## Sr2CaLa2Sb4 (space group C2/m, monoclinic)
ML-r2SCAN+rVV10 results
bulk modulus B: 40.0 GPa

## amorphous Ge69Al28Na3 oxide
ML-r2SCAN+rVV10 results
remark: a learned potential made the glass
mass density (ρ): 3.69 g/cm^3

## Cu2ZnMo2O8 (space group P-3m1, trigonal)
ML-r2SCAN results
E_f: -1.60 eV per atom

## CaGa2 (space group I-42m, tetragonal)
ML-r2SCAN results
ρ(300 K): 29.3 uOhm cm

## Ta2GeS2 (space group P-3m1, trigonal), paired Ge-on-S and S-on-Ge antisites, charge: 0
ML-r2SCAN+rVV10 results
ΔE for site exchange of a nearby atom pair: 2.09 eV

## NaAgFe2S4 (0 0 1) surface (space group P2_1, monoclinic), from the bulk band edges
ML-r2SCAN+rVV10 results
ionization energy: 5.77 eV

## P42/mnm RuO2(110) on F-43m ScNiBi(110)
ML-r2SCAN+rVV10 with HSE06 band edges results
remark: this method failed a lab check
φBn: 0.35 eV

## YInS3 (space group Pnma, orthorhombic), yttrium-on-indium antisite
ML-HSE06 results
remark: further charges may be stable
trap level Et − Ev (+1/0): 0.10 eV